Estimated by a model fitted to DFT

compound  theory  remark  ideal work of separation [J/m2]
I41/a SrMoO4(001) on P4/nmm BiOF(001)  surrogate r²SCAN+rVV10  -  0.76
Cd(0001) bonded to ReO3(110) (rhenium trioxide structure)  surrogate r²SCAN+rVV10  this method has passed no lab check, and failed one on pairs that react  0.58
Fm-3m NiSi2(111) on Fm-3m ScN(100)  surrogate r²SCAN+rVV10  this method failed a lab check: work of separation  1.63
P-3m1 HfTe2(0001) deposited on Pmn21 Ag3PSe4(010)  surrogate r²SCAN+rVV10  this method failed a lab check: work of separation  0.29
Pm-3m TbHg(100) on I-42d SiO2(100)  surrogate r²SCAN+rVV10  this method failed a lab check: work of separation  3.08
P63/mmc V2GaC(0001) deposited on C2/m MnPS3(001)  surrogate r²SCAN+rVV10  this method failed a lab check: work of separation  3.16
P63/mmc WB2(0001) deposited on P63/mmc Mg(10-10)  surrogate r²SCAN+rVV10  -  3.36
Pm-3m HoHg(111) deposited on Pm-3m YZn(100)  surrogate r²SCAN+rVV10  -  2.53
P63/mmc Pm(0001) on R-3m Ti5Al2C3(0001)  surrogate r²SCAN+rVV10  -  2.91
R-3m LiPb(10-11) deposited on I4/mcm W5Si3(100)  surrogate r²SCAN+rVV10  -  2.05
P6222 NbGe2(0001) on P-31c Ti6O(0001)  surrogate r²SCAN+rVV10  -  4.74
Cmcm CaAg(010) deposited on P-3m1 Hf2N2S(0001)  surrogate r²SCAN+rVV10  this method failed a lab check: work of separation  1.22
I4/mmm Hf3Te2(001) deposited on I4/mmm BaO2(110)  surrogate r²SCAN+rVV10  this method failed a lab check: work of separation  0.33
P-421c Pd4Se(100) deposited on Fm-3m ScSe(100)  surrogate r²SCAN+rVV10  -  2.77
Im-3m Mo(110) deposited on Pnma LaAsTe(001)  surrogate r²SCAN+rVV10  this method failed a lab check: work of separation  1.88
C2/m HgCdO2(11-1) on F-43m BAs(100)  surrogate r²SCAN+rVV10  -  2.38
I4/mmm La2BiO2(103) deposited on P6/mmm ScB2(10-11)  surrogate r²SCAN+rVV10  -  1.81
Pnma Nb2C(100) on R-3m BaGeF6(11-20)  surrogate r²SCAN+rVV10  this method failed a lab check: work of separation  1.33
P-3m1 Ba5Ta4O15(0001) deposited on R-3 CaPdF6(01-12)  surrogate r²SCAN+rVV10  -  0.55
Pm-3m Ba3SnO(100) deposited on P-43m Cu3NbSe4(110)  surrogate r²SCAN+rVV10  this method failed a lab check: work of separation  1.47
Pm-3m TbZn(110) deposited on Fm-3m Co2FeSi(110)  surrogate r²SCAN+rVV10  -  3.07
P213 PdGa(100) deposited on Pnma Ca2Ge(001)  surrogate r²SCAN+rVV10  this method failed a lab check: work of separation  1.77
P6/mmm LaGa2(0001) on F-43m BAs(111)B  surrogate r²SCAN+rVV10  this method failed a lab check: work of separation  2.43
P63/mmc C(0001) deposited on P42/mnm IrO2(101)  surrogate r²SCAN+rVV10  -  0.42
P63/mmc Dy(10-10) deposited on P4/mmm MnIr(112)  surrogate r²SCAN+rVV10  -  3.7
P4/nmm PaAs2(001) on Fm-3m CeO2(111)  surrogate r²SCAN+rVV10  this method failed a lab check: work of separation  1.49
Fm-3m YSe(100) deposited on Cmcm BaPdS2(010)  surrogate r²SCAN+rVV10  this method failed a lab check: work of separation  0.92
P4/mmm NbIr(100) deposited on I4/mmm MoSi2(001)  surrogate r²SCAN+rVV10  -  4.8
P63/mmc Ti(10-10) deposited on P21/m In6S7(001)  surrogate r²SCAN+rVV10  this method failed a lab check: work of separation  3.45
Pm-3m ScPd3(111) deposited on Pm-3m SrHg(100)  surrogate r²SCAN+rVV10  -  2.22
P63/mmc Os(0001) on Pbcn W2C(010)  surrogate r²SCAN+rVV10  -  5.66
P-3m1 NiTe2(0001) deposited on Fm-3m Pt(111)  surrogate r²SCAN+rVV10  -  2.17